Rough figures, taken from calculations and perturbed at random

## fluorite-type NiSi2, mobile interstitial O
approximate r2SCAN results
energy barrier for diffusion (excluding formation) (in all three dimensions): 1.43 eV

## Al2O3, S_O–V_O complex, q = +2, θ-phase
approximate r2SCAN results
migration barrier (along [0 1 0]): 2.53 eV

## LaAlO3 (R-3c), F on the O site paired with a O vacancy with charge +3, rhombohedral
approximate r2SCAN results
remark: The guest and the vacancy have formal charges of one sign, so they may repel, and be kept together only by the definition
long-range migration barrier (in all three dimensions): 0.5 eV

## Y3Al5O12 (Ia-3d), migration of interstitial Cl, garnet, charge +1
approximate r2SCAN results
migration barrier (in all three dimensions): 1.05 eV

## Ge (Fd-3m), O atom at an interstitial site in charge state 0, diamond-cubic
approximate HSE06 results
remark: At the highest saddle the closed shell isn't the lowest electronic state
kinetic barrier to long-range diffusion (in all three dimensions): 2.12 eV

## hafnon, HfSiO4, -2 state of vacancy-assisted C on O sites (with V_O)
approximate HSE06 results
remark: At the highest saddle the closed shell isn't the lowest electronic state
activation energy for migration (along [0 1 0]): 3.46 eV

## SiC, diffusing Au interstitials in the +1 charge state, 4H
approximate HSE06 results
kinetic barrier to long-range diffusion (within the (0 0 1) plane): 0.91 eV

## hexagonal La2O3, Cu_int [+2], unpaired electrons: 1
approximate HSE06 results
remark: The lowest form's or the saddle's largest moves, in the smaller cell and then in HSE06, add up to over 0.8 Å, so HSE06's value is less sure
migration enthalpy (within the (0 0 1) plane): 0.71 eV

## SiGe, ordered as zinc blende (the real alloy is random), Pd interstitial carrying total charge 0
approximate r2SCAN results
migration barrier (in all three dimensions): 0.3 eV

## CdTe (F-43m), +1 state of P atom at an interstitial site, zinc-blende
approximate HSE06 results
remark: At the highest saddle the closed shell isn't the lowest electronic state
migration barrier (in all three dimensions): 0.51 eV

## Ga2O3, interstitial Ti atoms [+4], β-phase
approximate r2SCAN results
diffusion barrier (along [0 0 1]): 0.73 eV

## CaF2, interstitially diffusing Ti in charge state +2, fluorite-type, unpaired electrons: 2
approximate HSE06 results
hopping barrier for long-range diffusion (in all three dimensions): 3.57 eV

## Cu2O, +1 state of the As interstitial, cuprite
approximate r2SCAN results
remark: The lowest form's or the saddle's largest moves, in the smaller cell and then in HSE06, add up to over 0.8 Å, so HSE06's value is less sure
long-range migration barrier (in all three dimensions): 0.26 eV

## ZnTe (F-43m), Co interstitial in charge state +1, zinc-blende, unpaired electrons: 2
approximate r2SCAN results
remark: The search reached its limit of time before it had tried every likely hop, so a lower path is likelier than usual
migration barrier (in all three dimensions): 0.57 eV

## InP (F-43m), Sb in interstitial configuration in the +1 charge state, zinc-blende
approximate HSE06 results
migration barrier (in all three dimensions): 1.27 eV

## BN, interstitial F atom in charge state +1, zinc-blende
approximate r2SCAN results
remark: r2SCAN's barrier changed by +0.38 eV from the smaller supercell to the larger, so it may not be converged in the cell's size
migration energy (in all three dimensions): 2.06 eV

## GeO2, diffusing As interstitials carrying total charge -1, α-quartz
approximate r2SCAN results
migration barrier (at least along [0 0 1]): 1.72 eV

## HfO2 (Pca21), migration of interstitial copper, polar orthorhombic, charge +1
approximate HSE06 results
migration energy (along [0 0 1]): 1.5 eV

## AlAs, interstitial Zn atoms [0], zinc-blende
approximate r2SCAN results
migration enthalpy (in all three dimensions): 1.04 eV

## Rh (Fm-3m), tungsten hopping via vacancies, fcc, on Rh's site, paired with a vacancy of Rh
approximate r2SCAN results
kinetic barrier to long-range diffusion (in all three dimensions): 1.82 eV

## wurtzite BeO, F on interstitial sites with charge +1
approximate r2SCAN results
remark: At the highest saddle the closed shell isn't the lowest electronic state
migration barrier (in all three dimensions): 1.83 eV

## In0.5Ga0.5As, with In and Ga in alternate (001) planes (the real alloy is mostly random), interstitial Br atom [-1]
approximate r2SCAN results
migration barrier (within the (0 0 1) plane): 1.3 eV

## Si (Fd-3m), interstitial He diffusion, diamond-cubic, charge 0
approximate r2SCAN results
diffusion barrier (in all three dimensions): 0.67 eV

## YOF (R-3m), Ti migration by the vacancy mechanism, rhombohedral, on Y's site, paired with a vacancy of Y, charge -2
approximate r2SCAN results
remark: In r2SCAN the search met a form with two or more host atoms on other elements' sites, 2.3 eV under the path's top; The lowest form's or the saddle's largest moves, in the smaller cell and then in HSE06, add up to over 0.8 Å, so HSE06's value is less sure
activation energy for migration (within the (0 0 1) plane): 3.24 eV